Surrogate-model predictions

At the ML-r2SCAN+rVV10 level, P4/mbm V3B2(100) on P4/nmm PrOBr(001) (remark: this method failed a lab check: work of separation) shows a work of separation of 0.89 J/m².
According to ML-r2SCAN+rVV10, Fdd2 Y3Ge5(001) on Fm-3m NaBr(110) (remark: this method failed a lab check: work of separation) has a work of separation of 0.31 J/m².
According to ML-r2SCAN+rVV10, the Al (001)/NaTaO3 (001) interface (remark: this method failed a lab check: a work of adhesion's change between two substrates) has a work of separation of 1.09 J/m².
According to ML-r2SCAN+rVV10, P4/nmm PaAs2(001) on Pa-3 SrN2O6(100) (remark: this method failed a lab check: work of separation) has a work of separation of 0.6 J/m².
At the ML-r2SCAN+rVV10 level, TaN (10-10) (P-6m2)/Bi12SiO20 (110) (remark: this method failed a lab check: work of separation) shows a work of separation of 1.1 J/m².
At the ML-r2SCAN+rVV10 level, Li (110)/NiMnSb (110) shows a work of separation of 1.86 J/m².
At the ML-r2SCAN+rVV10 level, Fddd RuAl2(001) on P4/nmm LaCuOSe(101) shows a work of separation of 1.55 J/m².
At the ML-r2SCAN+rVV10 level, Pt (110)/Au (110) shows a work of separation of 3.86 J/m².
At the ML-r2SCAN+rVV10 level, NiS (11-20)/CoGe2 (110) shows a work of separation of 2.14 J/m².
At the ML-r2SCAN+rVV10 level, hexagonal CdSe (0001)A/Fe2O3 (0001) shows a work of separation of 0.92 J/m².
According to ML-r2SCAN+rVV10, Pm-3m YbIn(100) on Cmcm NiB(010) has a work of separation of 2.52 J/m².
According to ML-r2SCAN+rVV10, ThTe (110)/AlGaN2 (100) [wurtzite (11-20)] (remark: this method failed a lab check: work of separation) has a work of separation of 1.8 J/m².
At the ML-r2SCAN+rVV10 level, YAlO3 (110)/AlGaN2 (010) [wurtzite (10-10)] shows a work of separation of 1.8 J/m².
At the ML-r2SCAN+rVV10 level, IrGe4 (0001)/WC (10-11) shows a work of separation of 3.44 J/m².
At the ML-r2SCAN+rVV10 level, P6222 NbGe2(10-10) on P63/mcm Zr5Al3C(10-10) shows a work of separation of 3.01 J/m².
At the ML-r2SCAN+rVV10 level, Pt3Sn(111) on SrF2(111) (fluorite structure) (remark: this method failed a lab check: a work of adhesion's change between two substrates) shows a work of separation of 0.46 J/m².
According to ML-r2SCAN+rVV10, HfSi2 (010)/NbO (100) has a work of separation of 3.91 J/m².
According to ML-r2SCAN+rVV10, Pm-3m Ti3AlN(100) on F-43m CdS(100) (remark: this method failed a lab check: work of separation) has a work of separation of 2.42 J/m².
According to ML-r2SCAN+rVV10, CuS (0001)/TaRu (110) has a work of separation of 3.01 J/m².
At the ML-r2SCAN+rVV10 level, LaZn5 (10-10)/NiSi2 (111) shows a work of separation of 2.44 J/m².
At the ML-r2SCAN+rVV10 level, I4/m Ti5Se4(110) on Fm-3m CdO(100) (remark: this method failed a lab check: work of separation) shows a work of separation of 1.82 J/m².
According to ML-r2SCAN+rVV10, NbTe2 (20-1)/Li (110) has a work of separation of 1.56 J/m².
At the ML-r2SCAN+rVV10 level, MgPd (110)/tetragonal ZrO2 (100) (remark: this method failed a lab check: work of separation) shows a work of separation of 1.29 J/m².
At the ML-r2SCAN+rVV10 level, In (001)/Ta (110) shows a work of separation of 2.64 J/m².